compound  symmetry  theory  electron effective mass along c [m0]
orthorhombic Sr4GaSbO8  No. 65  ML-r2SCAN meta-GGA  0.39